{"compound": "CrWO3", "space_group": "P-1", "method": "ML-r2SCAN+U+rVV10 and HSE06", "clamped-ion dielectric permittivity ε(∞)": 7.38}
{"compound": "Ga9CuGe2As10Se2", "space_group": "P-1", "method": "ML-r²SCAN", "high-frequency dielectric constant ε∞ (r2SCAN)": 12.7}
{"compound": "Rb2Ca3(CO3)3Cl2", "space_group": "P63/mmc", "method": "ML-HSE06", "clamped-ion dielectric permittivity ε(∞)": 2.45}
{"compound": "Al3SbP2", "space_group": "P-42_1m", "method": "ML-r2SCAN and r2SCAN+rVV10", "clamped-ion dielectric permittivity ε(∞)": 8.4}
{"compound": "barium silver lutetium sulfide (BaAgLuS3)", "space_group": "P2_1/m", "method": "ML-r2SCAN and r2SCAN+rVV10", "clamped-ion dielectric permittivity ε(∞)": 5.77}
{"compound": "Sr7CaP4H4", "space_group": "Fmm2", "method": "ML-r²SCAN", "high-frequency dielectric constant ε∞ (r2SCAN)": 6.19}
{"compound": "AgZnGaS3", "space_group": "Cm", "method": "ML-r²SCAN", "high-frequency dielectric constant ε∞ (r2SCAN)": 5.99}
{"compound": "Na2SrY2SeS4", "space_group": "R-3m", "method": "ML-r²SCAN", "high-frequency dielectric constant ε∞ (r2SCAN)": 4.75}
{"compound": "NbON", "space_group": "I41md", "method": "ML-r²SCAN", "high-frequency dielectric constant ε∞ (r2SCAN)": 8.4}
{"compound": "BaZn2N2", "space_group": "I4/mmm", "method": "ML-HSE06", "clamped-ion dielectric permittivity ε(∞)": 6.81}
{"compound": "ZnMgCoF6", "space_group": "P-31c", "method": "ML-r2SCAN+U and HSE06", "clamped-ion dielectric permittivity ε(∞)": 2.22}
{"compound": "lithium silver fluoride (Li3AgF6)", "space_group": "R3", "method": "ML-HSE06", "clamped-ion dielectric permittivity ε(∞)": 2.68}
{"compound": "gadolinium cadmium aluminum sulfide (Gd3CdAlS7)", "space_group": "P6_3", "method": "ML-r²SCAN", "high-frequency dielectric constant ε∞ (r2SCAN)": 6.52}
{"compound": "Ag10AsPSe2S4O4", "space_group": "P21", "method": "ML-r²SCAN", "clamped-ion dielectric permittivity ε(∞)": 7.25}
{"compound": "RaSiRuO5", "space_group": "C2/c", "method": "ML-HSE06", "clamped-ion dielectric permittivity ε(∞)": 5.65}
{"compound": "NdBiO4", "space_group": "P-6m2", "method": "ML-HSE06", "clamped-ion dielectric permittivity ε(∞)": 4.66}
{"compound": "neodymium rhenium oxide (Nd3ReO7)", "space_group": "Cmcm", "method": "ML-HSE06", "clamped-ion dielectric permittivity ε(∞)": 4.63}
{"compound": "titanium vanadium chloride (TiVCl6)", "space_group": "P-31m", "method": "ML-r2SCAN+U and HSE06", "clamped-ion dielectric permittivity ε(∞)": 4.30}
{"compound": "potassium bismuth neptunium sulfide (K3Bi3NpS8)", "space_group": "P2_1/c", "method": "ML-HSE06", "clamped-ion dielectric permittivity ε(∞)": 6.14}
{"compound": "P3H12C3S2", "space_group": "P2_1", "method": "ML-r²SCAN", "high-frequency dielectric constant ε∞ (r2SCAN)": 2.97}
{"compound": "strontium hafnium oxide (Sr3HfO5)", "space_group": "P4/mmm", "method": "ML-r²SCAN", "clamped-ion dielectric permittivity ε(∞)": 3.66}
{"compound": "Nd2Zn2Pb2W4O19", "space_group": "P63/mmc", "method": "ML-HSE06", "clamped-ion dielectric permittivity ε(∞)": 4.40}
{"compound": "CsNa2BaFeTi3Si4O18", "space_group": "P1", "method": "ML-HSE06, on the structure from r2SCAN+U", "clamped-ion dielectric permittivity ε(∞)": 3.11}
{"compound": "Mn2ZnCu4SnS8", "space_group": "R-3", "method": "ML-r²SCAN", "high-frequency dielectric constant ε∞ (r2SCAN)": 9.4}